# Values estimated by a neural network for materials that may not exist

ML-r2SCAN meta-GGA run on TaScB2 (space group Amm2) finished: mean sound speed = 4.94 km/s
ML-r2SCAN meta-GGA run on hexagonal SrCa8Ir2Pd (space group P-6) finished: mean sound speed = 2.15 km/s
ML-r²SCAN+rVV10 run on rhombohedral Cs2K2HgSb2 (space group R-3m) finished: mean sound speed = 1.30 km/s
ML-r2SCAN meta-GGA run on monoclinic Mo2TaNbGe2 (space group P2/m) finished: mean sound speed = 3.45 km/s
ML-r2SCAN meta-GGA run on monoclinic Y4Ta8Ti3O21 (space group C2/m) finished: mean sound speed = 3.62 km/s
ML-r2SCAN meta-GGA run on hexagonal RuIr3Zn12 (space group P-6m2) finished: mean sound speed = 2.42 km/s
ML-r²SCAN+rVV10 run on monoclinic LaBiIn2Te4 (space group P2/m) finished: mean sound speed = 1.86 km/s
ML-r2SCAN meta-GGA run on monoclinic Zr4Ti2Fe9Cu3 (space group P2/c) finished: mean sound speed = 3.10 km/s
ML-r2SCAN meta-GGA run on cubic Hf3Ge (space group Pm-3m) finished: mean sound speed = 2.33 km/s
ML-r2SCAN meta-GGA run on Nd8RhGa3 (space group P63mc) finished: mean sound speed = 1.82 km/s
ML-r2SCAN meta-GGA run on orthorhombic Mg8CuIn2 (space group Immm) finished: mean sound speed = 2.85 km/s
ML-r2SCAN meta-GGA run on monoclinic Ni2MnGe2 (space group C2/m) finished: mean sound speed = 3.07 km/s
ML-r2SCAN meta-GGA run on orthorhombic LaAg6Al6 (space group Immm) finished: mean sound speed = 2.88 km/s
ML-r2SCAN meta-GGA run on Hf7Al3Fe6Si10 (space group Ibca) finished: mean sound speed = 3.88 km/s
ML-r2SCAN meta-GGA run on trigonal CoNi2Bi6 (space group P-31m) finished: mean sound speed = 1.90 km/s
ML-r2SCAN meta-GGA run on monoclinic Ti2(PO4)2(SO4) (space group Cc) finished: mean sound speed = 4.34 km/s
ML-r²SCAN+rVV10 run on orthorhombic La2YSb3 (space group Immm) finished: mean sound speed = 2.67 km/s
ML-r2SCAN meta-GGA run on CaONb4 (space group C2/m) finished: mean sound speed = 3.24 km/s
ML-r2SCAN meta-GGA run on orthorhombic CaPdF3 (space group Cmcm) finished: mean sound speed = 2.72 km/s
ML-r2SCAN meta-GGA run on Sr3AlO (space group Pm-3m) finished: mean sound speed = 3.06 km/s
ML-r2SCAN meta-GGA run on Ba5Cu2 (space group C2/c) finished: mean sound speed = 1.32 km/s
ML-r2SCAN meta-GGA run on orthorhombic Ba10Ca2Hg3N10 (space group Cmce) finished: mean sound speed = 2.03 km/s
ML-r2SCAN meta-GGA run on hexagonal DyTa2NiB6 (space group P6/mmm) finished: mean sound speed = 4.72 km/s
ML-r2SCAN meta-GGA run on triclinic Hf3Fe7 (space group P-1) finished: mean sound speed = 3.00 km/s
ML-r2SCAN meta-GGA run on Fe3Bi (space group P-6) finished: mean sound speed = 1.87 km/s
ML-r²SCAN+U run on monoclinic S2Ba6O13 (space group C2/m) finished: mean sound speed = 2.66 km/s
ML-r2SCAN meta-GGA run on orthorhombic SrAu3Sn3 (space group Pmmn) finished: mean sound speed = 1.53 km/s
ML-r2SCAN meta-GGA run on tetragonal CaRuIn (space group P4/nmm) finished: mean sound speed = 2.39 km/s
ML-r²SCAN+U run on rhombohedral OsFe3Si2(PO4)6 (space group R3) finished: mean sound speed = 4.24 km/s
ML-r2SCAN meta-GGA run on Sr2TbRuO6 (space group P21/c) finished: mean sound speed = 3.69 km/s
ML-r2SCAN meta-GGA run on tetragonal CrMo4Mn5 (space group P4/mmm) finished: mean sound speed = 3.45 km/s
ML-r2SCAN meta-GGA run on cubic Ti2Te21C6 (space group Fm-3m) finished: mean sound speed = 1.76 km/s